Neural-network predictions (not calculations)

In0.1875Al0.125Ga0.6875As/GaP0.75Sb0.25 on GaAs(110) was studied in ML-HSE06+SOC (remark: this method failed a lab check), where its E$_c$(GaP$_{0.75}$Sb$_{0.25}$) - E$_c$(In$_{0.1875}$Al$_{0.125}$Ga$_{0.6875}$As) equals 0.32 eV.

Cs$_3$Ca$_2$I$_2$Br$_5$ (space group I4/mmm) was studied in ML-HSE06, where its estimated band gap equals 5.26 eV.

amorphous tin zinc tantalum oxide (Sn$_{0.58}$Zn$_{0.32}$Ta$_{0.1}$O$_{1.73}$) was studied in ML-r2SCAN+rVV10 (remark: a learned potential made the glass), where its formation energy per atom equals -1.87 eV atom⁻¹.

Within ML-r2SCAN, the crystalline Mo$_3$HfN$_4$/a-Al$_2$O$_3$ interface, interfacial oxygen 2 nm⁻² (remark: a learned potential made the glass) is found to have a work of separation with slabs frozen at the interface geometry of 2.94 J m⁻².

cubic PtP$_2$ (100) on a monoclinic ZnAs$_2$ (100) substrate was studied in ML-r2SCAN+rVV10 with HSE06 band edges, where its E$_v$(PtP$_2$) - E$_v$(ZnAs$_2$) equals -0.40 eV.

TiSi$_4$P$_8$PtO$_{24}$ (space group P3m1) was studied in ML-HSE06, where its estimated band gap equals 2.71 eV.

Sr2Au2O5 (space group C2/m) was studied in ML-HSE06, where its high-frequency dielectric constant ε$_∞$ equals 4.56.

amorphous Al53Sb47 oxynitride with 37% N was studied in an ML model of a learned potential, where its density equals 4.38 g/cc.

Within ML-HSE06, ordered Ba$_{0.5}$Sr$_{0.5}$HCl (space group P4mm) is found to have a high-frequency dielectric constant ε$_∞$ of 3.26.

Within ML-r2SCAN+rVV10 with HSE06 band edges, the point defect $\mathrm{O_{P}}$ in BaMg$_2$P$_2$ (space group P$\bar{3}$m1) (remark: further charges may be stable) is found to have a charge-state transition level (0/+1) referenced to the VBM of 1.68 eV.

Ba$_4$EuIrRuO$_{12}$ (space group P2$_1$/c) was studied in ML-r2SCAN, where its ħω_p equals 0.45 eV.

Within ML-r2SCAN with HSE06 band edges, the interface between NbRh and SiGe (110) (remark: this method failed a lab check) is found to have a Schottky barrier height for electrons of 0.70 eV.